Estimates, from a fitted model

# ML-estimated highest phonon frequency [cm⁻¹]; ML-estimated melting point [K]
Cd$_{0.1}$Hg$_{0.9}$Te = 150, 904
K$_4$Ta$_3$Fe$_3$C$_4$O$_{20}$ = 1400, 1303
CuBi(PS3)2 [R-3] = 550, 864
Sn$_3$GeS$_5$ = 380, 877
GeV$_4$Te$_8$ = 280, 1225
NaSeBrO = 800, 555
VCuC$_2$ = 1000, 1719
AgAs12 = 270, 710
Sr2.9Hg0.1ErRhS6 = 350, 1646
GdCr3(YO3)4 = 710, 2465
Zn(CP)$_2$ = 1700, 763
ZrSnO$_4$ = 760, 2331
BaTaNbO6 = 930, 1995
Ca$_3$Ag$_4$W = 210, 1064
Mn$_3$Ge$_2$Te$_6$ = 270, 958
Cs$_4$Zn$_3$Cl$_{10}$ [I-42d] = 320, 680
Li$_{0.73}$La$_2$Cu$_{0.27}$O$_4$ = 670, 1884
Mo$_5$Si$_{0.5}$P$_{2.5}$ = 500, 2036
BeS$_{0.79}$Te$_{0.21}$ = 620, 2040
ZnGa2H16Ge4Se4N4 [C2/c] = 2200, 568
KTe2Br = 170, 668
Cs$_2$NaHoF$_6$ = 460, 1180
TiS$_{0.9}$Se$_{0.1}$ = 380, 2023
AgFeAs = 250, 1074